Estimated by a model fitted to DFT

film of W₂C(010) on CaSb₂O₆(11-20) | ML-r2SCAN+rVV10 (remark: this method failed a lab check: work of separation) | interface separation energy: 4.35 J/m²
film of PtSe₂(0001) on AuSn₄(001) | ML-r2SCAN+rVV10 | interface separation energy: 0.5 J/m²
film of NiB(010) on PtGe₂(110) | ML-r2SCAN+rVV10 | interface separation energy: 1.76 J/m²
P-3m1 BaMg2P2(10-11) on F-43m SiC(100) | ML-r2SCAN+rVV10 | interface separation energy: 2.34 J/m²